# Approximate values from a learned model for materials that may not exist

compound  symmetry  method  estimated electronic band gap [eV]
Mn4SiB  P3m1, No. 156  ML-GGA-PBEsol  0.00
Ti29Al35Fe14Ir  C2  ML-r2SCAN meta-GGA  0.00
Ga3AsO6  R3m, No. 160  ML-r²SCAN+rVV10  3.76
Ag2MgSiSe4  I-42m, No. 121  ML-r²SCAN+rVV10  1.21
AlPt2S4  P2/m, No. 10  ML-r2SCAN meta-GGA  0.00
Zn3GaTe8Au6  P3m1, No. 156  ML-r²SCAN+rVV10  0.00
MgCdOS  P63mc  ML-r2SCAN meta-GGA  1.75
CaMgIn8Sb2  I4/mcm, No. 140  ML-r2SCAN meta-GGA  0.00
MgZn5Ga6  P2/m, No. 10  ML-r2SCAN meta-GGA  0.00
Na2AuSiO4  P42/m  ML-r2SCAN meta-GGA  1.38
Hf3ScSi2C2  C2, No. 5  ML-GGA-PBEsol  0.00
La5Sc3  Cmmm, No. 65  ML-r2SCAN meta-GGA  0.00